Estimates, from a fitted model

# ML-estimated bandgap [electron volts]; ML-estimated bulk modulus [GPa]
Cd0.9Zn0.1P2, 2.00, 56
As1 Rb2, 0.48, 18
O7 Pt2 Sm2, 1.84, 210
O2 Sc1 Tl1, 2.55, 100
Al5 Ba1 Li1 O9, 6.34, 100
As3 Ru1, 0.47, 130
BaTaCu2Se4 (P-42m), 2.12, 31
F6 Sc2 Tl2, 4.57, 63
In1.68Ga0.32HgSe4 (I-4, #82), 1.48, 35
Cs0.9Rb0.1VO3 (Pbcm, #57), 3.01, 25
Cd1 Cr2 Na6 Se7, 1.53, 29
As2 Ba3 Se8 Sn1, 1.22, 31
O3 Sm1 Yb1, 4.20, 150
Al0.8In0.2P, 2.41, 80
Ba1 Ge1 S4 Sr1, 3.42, 35
F4 La20 Mo12 O63, 3.35, 100